Task: estimate the ML-r²SCAN with HSE06 band edges result for the V(Sb) defect in NiNbSb [F4̄3m] (at the allowed chemical potentials that minimize its formation energy) (remark: further charges may be stable).
Answer: defect formation energy ΔHD,q (q = +1, EF = EV) 3.4 eV

Q: What does ML-r²SCAN with HSE06 band edges give for interstitial H in LaSeF [P63/mmc] (in the growth that favours it most) (remark: further charges may be stable)?
A: The defect formation energy ΔHD,q (q = +1, EF = EV) is 0.1 eV.

Task: estimate the ML-r²SCAN with HSE06 band edges result for the V(Sr) defect in NbAcSr₂N₄ [P4₁2₁2] (at the allowed chemical potentials that minimize its formation energy) (remark: further charges may be stable).
Answer: defect formation energy ΔHD,q (q = +1, EF = EV) 3.9 eV

Q: What does ML-r²SCAN with HSE06 band edges give for the Fe(Li) defect in Pb₃Li₁₄Rb₂O₁₄ [Immm] (at the allowed chemical potentials that minimize its formation energy) (remark: further charges may be stable)?
A: The defect formation energy ΔHD,q (q = +1, EF = EV) is -0.2 eV.

Q: What does ML-r²SCAN+rVV10 with HSE06 band edges give for the Hᵢ defect in InGeSe [R3̄m] (at the allowed chemical potentials that minimize its formation energy) (remark: further charges may be stable)?
A: The defect formation energy ΔHD,q (q = +1, EF = EV) is 1.3 eV.

Q: What does ML-r²SCAN with HSE06 band edges give for O on As's site in Be2Ge2As3P [C2] (in the growth that favours it most) (remark: further charges may be stable)?
A: The defect formation energy ΔHD,q (q = +1, EF = EV) is 3.8 eV.

Task: estimate the ML-r²SCAN with HSE06 band edges result for the N(O) defect in Li₄GeO₄ [Cmcm] (at the allowed chemical potentials that minimize its formation energy) (remark: further charges may be stable).
Answer: defect formation energy ΔHD,q (q = +1, EF = EV) 1.2 eV

Task: estimate the ML-r²SCAN+rVV10 with HSE06 band edges result for the Hᵢ defect in CdCu₂SiTe₄ [I4̄2m] (at the allowed chemical potentials that minimize its formation energy) (remark: further charges may be stable).
Answer: defect formation energy ΔHD,q (q = +1, EF = EV) 1.4 eV

Q: What does ML-r²SCAN with HSE06 band edges give for the Al(Nb) defect in NbAlO₄ [C2/m] (at the allowed chemical potentials that minimize its formation energy) (remark: further charges may be stable)?
A: The defect formation energy ΔHD,q (q = +1, EF = EV) is 1.6 eV.

Q: What does ML-r²SCAN with HSE06 band edges give for the Liᵢ defect in SnBe₂GeAs₄ [I4̄] (at the allowed chemical potentials that minimize its formation energy) (remark: further charges may be stable)?
A: The defect formation energy ΔHD,q (q = +1, EF = EV) is 0.4 eV.

Q: What does ML-r²SCAN+rVV10 with HSE06 band edges give for the F(S) defect in LaSbS₄ [I4₁/acd] (at the allowed chemical potentials that minimize its formation energy) (remark: further charges may be stable)?
A: The defect formation energy ΔHD,q (q = +1, EF = EV) is -0.1 eV.

Q: What does ML-r²SCAN with HSE06 band edges give for the Li(Zn) defect in ZnSiAsP [Cc] (at the allowed chemical potentials that minimize its formation energy) (remark: further charges may be stable)?
A: The defect formation energy ΔHD,q (q = +1, EF = EV) is 1.8 eV.

Q: What does ML-r²SCAN with HSE06 band edges give for the V(F) defect in ZnBaAsF [P4/nmm] (at the allowed chemical potentials that minimize its formation energy) (remark: further charges may be stable)?
A: The defect formation energy ΔHD,q (q = +1, EF = EV) is -0.4 eV.

Q: What does ML-r²SCAN with HSE06 band edges give for the Cl(O) defect in SrVO₅SeF [Pbca] (at the allowed chemical potentials that minimize its formation energy) (remark: further charges may be stable)?
A: The defect formation energy ΔHD,q (q = +1, EF = EV) is -0.9 eV.

Task: estimate the ML-r²SCAN+rVV10 with HSE06 band edges result for the Al(Mg) defect in MgCu₂GeTe₃S [Cm] (at the allowed chemical potentials that minimize its formation energy) (remark: further charges may be stable).
Answer: defect formation energy ΔHD,q (q = +1, EF = EV) 0.2 eV

Q: What does ML-r²SCAN with HSE06 band edges give for the O(P) defect in InSiP₃ [Pnma] (at the allowed chemical potentials that minimize its formation energy) (remark: further charges may be stable)?
A: The defect formation energy ΔHD,q (q = +1, EF = EV) is 1.8 eV.